Estimated by a model fitted to DFT

{"formula": "IrGe(001) grown on Ba3P2O8(01-15)", "xc": "estimated r²SCAN+rVV10", "remark": "this method failed a lab check: work of separation", "interface separation energy [J m-2]": 0.84}
{"formula": "LaSb(100) grown on Mo3Al2C(110)", "xc": "estimated r²SCAN+rVV10", "interface separation energy [J m-2]": 1.95}
{"formula": "CuAu(101) grown on Sn(101)", "xc": "estimated r²SCAN+rVV10", "interface separation energy [J m-2]": 1.79}
{"formula": "PaOBr3(10-1) grown on NaInS2(10-14)", "xc": "estimated r²SCAN+rVV10", "interface separation energy [J m-2]": 0.22}
{"formula": "Mg(10-10) grown on W2C(101)", "xc": "estimated r²SCAN+rVV10", "interface separation energy [J m-2]": 2.94}
{"formula": "Rb2PtCl6(100) grown on BAs(110)", "xc": "estimated r²SCAN+rVV10", "interface separation energy [J m-2]": 0.19}
{"formula": "P63/mmc MoTe2(0001) on Pnma GeS(100)", "xc": "estimated r²SCAN+rVV10", "interface separation energy [J m-2]": 0.34}
{"formula": "Ni3Sn4(100) grown on SrCO3(001)", "xc": "estimated r²SCAN+rVV10", "remark": "this method failed a lab check: work of separation", "interface separation energy [J m-2]": 1.02}
{"formula": "TiAl(110) grown on BaCl2(001)", "xc": "estimated r²SCAN+rVV10", "remark": "this method failed a lab check: work of separation", "interface separation energy [J m-2]": 0.57}
{"formula": "HfMo2(111) grown on YIr2(111)", "xc": "estimated r²SCAN+rVV10", "interface separation energy [J m-2]": 6.19}
{"formula": "Bi(0001) grown on Bi2TeO6(010)", "xc": "estimated r²SCAN+rVV10", "remark": "this method failed a lab check: work of separation", "interface separation energy [J m-2]": 0.56}
{"formula": "ZnTe(110) grown on CsO(010)", "xc": "estimated r²SCAN+rVV10", "interface separation energy [J m-2]": 0.3}
{"formula": "Co2MnGa(110) grown on Ru(10-11)", "xc": "estimated r²SCAN+rVV10", "interface separation energy [J m-2]": 5.03}
{"formula": "IrGe(001) grown on Zr2Si(101)", "xc": "estimated r²SCAN+rVV10", "interface separation energy [J m-2]": 3.61}
{"formula": "YPt3(110) grown on FeNi3(110)", "xc": "estimated r²SCAN+rVV10", "interface separation energy [J m-2]": 3.96}
{"formula": "P-4m2 HgCdTe2(100) [zincblende (110)] on F-43m BN(110)", "xc": "estimated r²SCAN+rVV10", "interface separation energy [J m-2]": 0.27}
{"formula": "CaAg(010) grown on Ar(111)", "xc": "estimated r²SCAN+rVV10", "remark": "this method failed a lab check: work of separation", "interface separation energy [J m-2]": 0.1}
{"formula": "Rb2PtCl6(110) grown on Na2Se(110)", "xc": "estimated r²SCAN+rVV10", "interface separation energy [J m-2]": 0.33}
{"formula": "Ti2C(100) grown on Ni(110)", "xc": "estimated r²SCAN+rVV10", "interface separation energy [J m-2]": 3.98}
{"formula": "Au(110) grown on GeSe(100)", "xc": "estimated r²SCAN+rVV10", "remark": "this method failed a lab check: work of separation", "interface separation energy [J m-2]": 1.1}
{"formula": "NbAu2(10-10) grown on PtF4(010)", "xc": "estimated r²SCAN+rVV10", "remark": "this method failed a lab check: work of separation", "interface separation energy [J m-2]": 5.32}
{"formula": "ZrN(100) grown on Cu3AsS4(010)", "xc": "estimated r²SCAN+rVV10", "remark": "this method failed a lab check: work of separation", "interface separation energy [J m-2]": 2.02}
{"formula": "Cu(100) grown on LaH2(111)", "xc": "estimated r²SCAN+rVV10", "interface separation energy [J m-2]": 1.93}
{"formula": "YPd3(100) grown on Zn(0001)", "xc": "estimated r²SCAN+rVV10", "interface separation energy [J m-2]": 3.02}